Estimates, from a fitted model

For each compound: ML-estimated thermal conductivity [W/(cm K)]; ML-estimated formation enthalpy [eV/at.]; ML-estimated volume per atom [Å^3]; ML-estimated bulk modulus B [GPa]
aluminum vanadium oxide Al2VO3 = 0.083 -2.85 9.5 190
DyAgS2 = 0.0102 -1.52 23 63
Ni2Ge2S7 = 0.0465 -0.45 19.2 38
iridium strontium selenide Ir0.268Sr0.402Se2 = 0.0089 -0.76 25 35
lithium bismuth selenide LiBiSe2 = 0.0081 -0.73 24 40
Sm3YTi3SiO14 = 0.0155 -3.59 12.1 170
Sr2Sc2O5 = 0.0296 -3.57 14.5 120
cobalt palladium oxide Co6PdO8 (Fm-3m) = 0.081 -1.24 9.7 200
K3VSe4 = 0.0087 -1.14 31 18
TmSiSb = 0.150 -0.72 23 80
barium lead hafnium oxide Ba0.94Pb0.06HfO3 = 0.052 -3.66 14.6 160
indium copper selenide In1.9Cu0.1Se2.8 = 0.0144 -0.61 28 33
CrSbTe3 = 0.0107 -0.25 28 35
BaGe7P10 = 0.0277 -0.23 22 48
InSb0.28As0.72 = 0.081 -0.24 30 56
lithium silver indium selenide Li0.93Ag0.07InSe2 = 0.0286 -0.94 25 35
Cs3Bi2I6Br3 = 0.00201 -1.12 44 12
chromium copper bismuth sulfide Cr1.3CuBi0.7S4 = 0.0093 -0.64 18.7 75
Ca3PF3 = 0.0394 -3.20 18.2 62
intermetallic SrMg2Bi2 = 0.0382 -0.68 32 36
BaP1.4Nb0.6F12 = 0.0129 -3.16 15.2 16
iron zinc oxide Fe1.95Zn0.05O3 = 0.092 -1.71 10.2 210
TaTl3Se4 = 0.00339 -0.59 30 22
cesium yttrium lutetium hydride CsY0.5Lu0.5H4 = 0.0190 -0.50 17.7 23